# ML estimates for known or invented materials

crystal	symmetry	system	method	remark	result
Cu<sub>2</sub>GeSe<sub>3</sub>(010) (Cc) covered by Pt(111) (Fm-3m)	-	-	ML-r²SCAN+rVV10	this method failed a lab check	ideal work of separation 2.11 J/m²
junction between LaScO<sub>3</sub> and KTaO<sub>3</sub>, coherently strained to (001)-oriented LaAl<sub>0.5</sub>Y<sub>0.5</sub>O<sub>3</sub>	-	-	an ML model of a dielectric-dependent hybrid+SOC	this method failed a lab check	E<sub>v</sub>(first layer) - E<sub>v</sub>(second layer) 0.05 eV
Ba3TiAg2	P4/mmm	-	ML-r²SCAN	-	G 11.7 GPa
Co<sub>4</sub>C<sub>5</sub>	No. 87	-	ML-r²SCAN	-	bare plasma frequency ω<sub>pl</sub> 3.11 eV
interface between Cd(0001) and MgGa<sub>2</sub>O<sub>4</sub>(001)	-	-	ML-r²SCAN+rVV10 with HSE06 band edges	-	n-type SBH 1.22 eV
Er<sub>4</sub>MnSiW<sub>7</sub>Se<sub>19</sub>	No. 187	-	ML-r²SCAN+rVV10	-	formation enthalpy -0.97 eV/atom
Ba<sub>2</sub>GaO<sub>3</sub>	No. 186	-	ML-r²SCAN	-	electron band mass 0.96 m_0
amorphous Al0.9Tm0.1O1.5 on 4H-SiC	-	-	ML-r²SCAN with hybrid band edges	a learned potential made the glass; this method failed a lab check; 4f levels left out	E<sub>c</sub>(insulator) - E<sub>c</sub>(semiconductor) 0.94 eV
a-SiWHfO<sub>x</sub> (Si:W:Hf = 71:16:13)	-	-	ML-r²SCAN	a learned potential made the glass	ε(0) 5.48
CuC<sub>6</sub>As<sub>2</sub>H<sub>4</sub>SeCl	No. 46	-	ML-r²SCAN and r²SCAN+rVV10	-	static relative permittivity 5.70
amorphous Si14Ag16Te70	-	-	ML-r²SCAN with HSE06's shift	a learned potential made the glass; this method failed a lab check	estimated Tauc optical gap 0.45 eV
Cu<sub>2</sub>CSe<sub>3</sub>	No. 36	-	ML-GGA-PBEsol	-	electrical resistivity at 300 K 58 μΩ-cm
amorphous Si76Ti15Al9 oxide	-	-	ML-r²SCAN+rVV10	a learned potential made the glass	material density 2.39 g/cc
Rh<sub>6</sub>CuGa<sub>5</sub>(132) surface	No. 65	-	ML-r²SCAN	-	electron work function 4.81 eV
TiH<sub>2</sub>/InAlAs<sub>2</sub>(110) stack	-	-	ML-r²SCAN	-	interface energy 1.06 J/m²
Ni<sub>2</sub>Ge/N-terminated diamond(111) stack	-	-	ML-r²SCAN with HSE06 band edges	this method failed a lab check	n-type SBH 0.77 eV
TmSc<sub>3</sub>O<sub>6</sub>	No. 11	-	ML-r²SCAN	-	formation enthalpy -3.86 eV/atom
La6RuAg5	Cmmm	-	ML-r²SCAN	-	formation enthalpy -0.24 eV/atom
bilayer TaNiTe2	-	-	ML-r²SCAN+rVV10	this method failed a lab check	W<sub>sep</sub> 0.372 J/m²
Co<sub>3</sub>ReSi<sub>4</sub>PPd<sub>3</sub>	No. 82	-	ML-r²SCAN	-	electrical resistivity at 300 K 43.3 μΩ-cm
junction between Al<sub>0.125</sub>Ga<sub>0.875</sub>As<sub>0.4375</sub>Sb<sub>0.5625</sub> and In<sub>0.5625</sub>Al<sub>0.4375</sub>As<sub>0.875</sub>Sb<sub>0.125</sub>, coherently strained to (001)-oriented In<sub>0.875</sub>Al<sub>0.125</sub>As	-	-	ML-HSE06+SOC	this method failed a lab check	E<sub>c</sub>(second layer) - E<sub>c</sub>(first layer) -0.11 eV
amorphous Ge54As7Te39	-	-	ML-r²SCAN+D3	a learned potential made the glass	E<sub>form</sub> 0.07 eV/atom
Mg2FeB6	Pbam	(130) surface	ML-r²SCAN	-	specific surface energy 2.22 J/m²
bilayer Sb2Se2S	-	-	ML-r²SCAN+rVV10	this method failed a lab check	W<sub>sep</sub> 0.297 J/m²